Within ML-r²SCAN+rVV10 with HSE06 band edges, the YB12(110) [Fm-3m]/LaOS(201) [Cmce] interface (remark: this method failed a lab check) is found to have a Schottky barrier Φn of 1.41 eV.
Within ML-r²SCAN, the (101) surface of B3AsP2 (Imm2) is found to have an E_vac − E_VBM of 5.39 eV.
Li25Al6Ga4Cu5 (C2/m, No. 12) was studied in ML-r²SCAN, where its plasma energy ħω_p equals 4.46 eV.
ordered Sr0.25Ca0.75S (P4/mmm, No. 123) was studied in ML-r²SCAN+rVV10, where its incompressibility equals 60 GPa.
VNi2 on AlGaSb2(001) was studied in ML-r²SCAN with HSE06 band edges (remark: this method failed a lab check), where its Schottky barrier Φn equals 0.53 eV.
Within ML-r²SCAN with HSE06 band edges, the Se_P defect in HgAlPSe (Pca21, No. 29) (remark: further charges may be stable) is found to have a (0/-) CTL above the VBM of 1.85 eV.
amorphous Mg90Nb10 was studied in ML-r²SCAN (remark: a learned potential made the glass), where its volumetric mass density equals 2.49 g/cm^3.
The K_Ba defect in Ba3P2Se8 (P21/c, No. 14) was studied in ML-r²SCAN+rVV10 with HSE06 band edges (remark: further charges may be stable), where its (0/-) CTL above the VBM equals 0.29 eV.
Within ML-r²SCAN+rVV10, a Ru(10-10) contact to single-layer SnS2 is found to have an unrelaxed work of adhesion of 7.22 J/m^2.
Within ML-r²SCAN, Ba4Sr2Be3Al6 (P4/nmm) is found to have an estimated energy band gap of 0.00 eV.
a-Zn36Sb8Te43Se13 was studied in ML-r²SCAN with HSE06's shift (remark: a learned potential made the glass; this method failed a lab check), where its estimated Tauc gap energy ET equals 1.13 eV.
Within ML-r²SCAN+rVV10, C19H14NOPS(001) (P-1, No. 2) is found to have an E_vac − E_VBM of 5.30 eV.
Ti3Ir2O3 (Immm, No. 71) was studied in ML-r²SCAN, where its incompressibility equals 235 GPa.
Within an ML model of a dielectric-dependent hybrid with spin–orbit coupling, the interface of β-(Al0.375Ga0.625)2O3 with β-Al0.75In0.25GaO3 (substrate: β-Al0.75In0.25GaO3(010)) (remark: this method failed a lab check) is found to have a valence-band offset (first layer minus the second layer) of 0.01 eV.
Within ML-r²SCAN, CoIrZn2(001) (I4/mmm, No. 139) is found to have an electron work function of 3.98 eV.
Within ML-r²SCAN, Sr2AlPaO6(210) (Fm-3m, No. 225) is found to have an E_vac − E_VBM of 4.62 eV.
Li6Ti2O7 (P21212, No. 18) was studied in ML-r²SCAN, where its electron effective mass equals 3.6 m0.
Within ML-r²SCAN+rVV10 with HSE06 band edges, the LiYF4(112)/V(110) interface is found to have a Schottky barrier Φn of 3.50 eV.
amorphous 41Al2O3–30Y2O3–29Ta2O5 (mol%) was studied in ML-r²SCAN+rVV10 (remark: a learned potential made the glass), where its Young's modulus of elasticity equals 119 GPa.
Within ML-r²SCAN with HSE06's shift, amorphous 81.8HfO2–10.5Ta2O5–7.7ZrO2 (mol%) (remark: a learned potential made the glass; this method failed a lab check) is found to have an estimated Tauc gap energy ET of 4.99 eV.
Within ML-HSE06, the Lu_i defect in CaLu2O4 (Pnma, No. 62) (remark: further charges may be stable) is found to have a (+/0) CTL above the VBM of 4.92 eV.
Within ML-r²SCAN, Ta24NbW7(120) (Fmmm, No. 69) is found to have an E_surf of 2.92 J/m^2.
Within ML-r²SCAN, LaVCu2N4O16(0001) (R-3m, No. 166) (from the bulk band edges) is found to have an E_vac − E_VBM of 7.45 eV.
Sr2Ca2Bi2S(116) (I4/mmm, No. 139) (from the bulk band edges) was studied in ML-r²SCAN, where its E_vac − E_VBM equals 3.47 eV.